# Predictions of a model fitted to DFT (not first-principles results)

At the ML-r²SCAN+rVV10 level, the S_Ba + Ba_S antisite pair in BaLaCuThS5 (Fmmm) (charge: 0) shows an E_f (close antisite pair) of 5.18 eV.

According to ML-r²SCAN+rVV10, MnIn2Zr2S6 (C2/m) (at 300 K) has a lattice thermal conductivity without isotope scattering of 0.97 W m-1 K-1.

According to ML-r²SCAN with hybrid band edges, amorphous Zr1S1.22N0.52 on monolayer MoSe2 (remark: a learned potential made the glass; this method failed a lab check) has a conduction band discontinuity (Zr1S1.22N0.52 relative to MoSe2) of 0.62 eV.

According to ML-r²SCAN with hybrid band edges, amorphous Hf0.6Zr0.4O2 on Si (remark: a learned potential made the glass; this method failed a lab check) has a conduction band discontinuity (Hf0.6Zr0.4O2 relative to Si) of 1.31 eV.

At the ML-r²SCAN with HSE06 band edges level, zirconium at the lanthanum position in Ca2LaNbO6 (Pc) (remark: further charges may be stable) shows a transition level ε(0/−1) measured from the VBM of 4.81 eV.

According to ML-r2SCAN, Mn2Co2NiSb2 (P4mm) has a predicted energy gap of 0.00 eV.

At the ML-r2SCAN level, amorphous Ge34S17Se49 (remark: a learned potential made the glass) shows a low-frequency dielectric constant of 8.8.

At the ML-HSE06 + SOC level, the In0.125Al0.6875Ga0.1875N/AlxGa1−xN (x = 0.5) heterojunction, strained to In0.1875Ga0.8125N (0001) (remark: this method failed a lab check) shows a barrier height for holes going from In0.125Al0.6875Ga0.1875N to Al0.5Ga0.5N of -0.07 eV.

At the ML-HSE06 level, Na2BaCuV2O8 (P-3) shows a predicted energy gap of 3.63 eV.

At the ML-r²SCAN+rVV10 level, Ba10Sr3Ca2As10 (P-4n2) shows a shear elastic modulus of 20.5 GPa.

According to ML-HSE06, Fr3Mn4TlSb2As2 (P6_3mc) has a predicted energy gap of 0.97 eV.

According to ML-r2SCAN, the (01-18) Ni3Be4Si2 surface (R3m) has a surface formation energy of 1.86 J/m2.